Crystal; Symmetry; Functional; Optical birefringence (λ → ∞)
ordered Hf0.5Zr0.5SnO3; R3; ML-r2SCAN+rVV10 shifted to the HSE06 gap; 0.07
HfV4Sn10H30O6; P-1; ML-r2SCAN+rVV10 shifted to the HSE06 gap; 0.15
ScPoS6Cl7; Pmmn; ML-r2SCAN+rVV10 shifted to the HSE06 gap; 0.23
TlV3Sb2(PO4)6; P1; ML-r2SCAN+U shifted to the HSE06 gap; 0.06
RbAgHfTe2S; Cmcm; ML-r2SCAN shifted to the HSE06 gap; 0.5
Cs4InF5; I41/a; ML-r2SCAN shifted to the HSE06 gap+SOC; 0.011
Sr5InNi12WO30; P-1; ML-r2SCAN shifted to the HSE06 gap; 0.3
BiBrF4; Pnma; ML-r2SCAN+rVV10 shifted to the HSE06 gap; 0.21
ZnGaAlS3Se; P1; ML-r2SCAN+rVV10 shifted to the HSE06 gap; 0.021
Sr2BeZrS5; Cmc21; ML-r2SCAN shifted to the HSE06 gap; 0.13
nickel orthotitanate (Ni2TiO4); Pnma; ML-r2SCAN+U shifted to the HSE06 gap; 0.06
LaY3I2Cl2O4; P-1; ML-r2SCAN+rVV10 shifted to the HSE06 gap; 0.07
BaP; P-62m; ML-r2SCAN shifted to the HSE06 gap; 0.4
ordered Bi2MoO8ICl; Cc; ML-r2SCAN shifted to the HSE06 gap; 0.08
C2H2CdIN3S; Pbcn; ML-r2SCAN+rVV10 shifted to the HSE06 gap; 0.16
Sr2CaSe3; Immm; ML-r2SCAN+rVV10 shifted to the HSE06 gap; 0.0017
TlBiSeCl4; P1; ML-r2SCAN+rVV10 shifted to the HSE06 gap; 0.11
Mn3O2Br4; P-1; ML-r2SCAN+U shifted to the HSE06 gap; 0.4
CsLi2SbS4; I-42m; ML-r2SCAN shifted to the HSE06 gap; 0.019
O9H7AgGe2; P21; ML-r2SCAN+rVV10 shifted to the HSE06 gap; 0.025
Rb2CeLa2S6; C2/m; ML-r2SCAN+rVV10 shifted to the HSE06 gap; 0.20
Fe2TiV3(AsF4)6; P1; ML-r2SCAN+U shifted to the HSE06 gap; 0.09
RbBa4P3O; I4/mcm; ML-r2SCAN+rVV10 shifted to the HSE06 gap; 0.05
Sn36H26S4; P-1; ML-r2SCAN+rVV10 shifted to the HSE06 gap; 0.24